According to ML-r2SCAN+rVV10 with HSE06 band edges, the TiN (001)–Pb-terminated PbTiO₃ (100) interface has an n-type SBH of 0.48 eV.
At the ML-r2SCAN+rVV10 with HSE06 band edges level, the CuPd (110)–Nb₂O₅ (110) interface shows an n-type SBH of 1.41 eV.
At the ML-r2SCAN+rVV10 with HSE06 band edges level, Au(111) on CaMoO4(001) (scheelite structure) shows an n-type SBH of 1.17 eV.
According to ML-r2SCAN+rVV10 with HSE06 band edges, the Cd (0001)–InTaO₄ (−111) interface has an n-type SBH of 1.79 eV.
According to ML-r2SCAN+rVV10 with HSE06 band edges, CuPd(110) on LiNbO3(11−20) (lithium niobate structure) has an n-type SBH of 1.13 eV.
At the ML-r2SCAN+rVV10 with HSE06 band edges level, Ir(001) on NaCl(110) (rock salt structure) shows an n-type SBH of 2.85 eV.
At the ML-r2SCAN+rVV10 with HSE06 band edges level, the Rh (111)–Li₂O (110) interface shows an n-type SBH of 3.89 eV.
At the ML-r2SCAN+rVV10 with HSE06 band edges level, the Ti (0001)–CuAlO₂ (01−12) interface shows an n-type SBH of 1.64 eV.
At the ML-r2SCAN+rVV10 with HSE06 band edges level, TiN(001) on Al2O3(11−20) (corundum structure) shows an n-type SBH of 2.53 eV.
According to ML-r2SCAN+rVV10 with HSE06 band edges, the Cd (0001)–AlF₃ (11−20) interface has an n-type SBH of 1.11 eV.
At the ML-r2SCAN+rVV10 with HSE06 band edges level, the Ni (001)–Y₂Si₂O₇ (111) interface shows an n-type SBH of 2.42 eV.
According to ML-r2SCAN+rVV10 with HSE06 band edges, the Pt (111)–rutile-type GeO₂ (101) interface has an n-type SBH of 1.07 eV.
According to ML-r2SCAN+rVV10 with HSE06 band edges, the Ir (001)–SrF₂ (111) interface has an n-type SBH of 4.28 eV.
At the ML-r2SCAN+rVV10 with HSE06 band edges level, Al(111) on Mg-ended KMgF3(001) (cubic perovskite structure) shows an n-type SBH of 3.66 eV.
At the ML-r2SCAN+rVV10 with HSE06 band edges level, the Cu (001)–Ca-terminated CaZrO₃ (010) interface shows an n-type SBH of 1.98 eV.
At the ML-r2SCAN+rVV10 with HSE06 band edges level, the Nb (110)–YOF (0001) interface shows an n-type SBH of 2.28 eV.